Estimates from a network trained on simulations for materials that may not exist (not first-principles results).

ML-r2SCAN+rVV10 run on Lu2ZrS5 in C2/m, (10-1) surface finished: ionization potential = 6.18 eV
ML-r2SCAN meta-GGA run on cubic Na2LiLuH6(111) surface in Fm-3m finished: ionization potential = 4.77 eV
ML-r2SCAN+rVV10 run on tetragonal MgSiP2(110) surface in I-42d finished: ionization potential = 5.76 eV
ML-r2SCAN meta-GGA run on monoclinic TlSbO4(11-1) surface in P2_1/c finished: ionization potential = 7.54 eV
ML-r2SCAN meta-GGA run on orthorhombic Na3MoP3(100) surface in Cmc2_1 finished: ionization potential = 3.55 eV
ML-r2SCAN meta-GGA run on YMoF6 in R-3, (01-12) surface finished: ionization potential = 5.83 eV
ML-r2SCAN meta-GGA run on rhombohedral Sr3GaRhO6(01-12) surface in R-3c finished: ionization potential = 3.28 eV
ML-r2SCAN meta-GGA run on orthorhombic NaLi2AgS2(101) surface in Ibam finished: ionization potential = 4.47 eV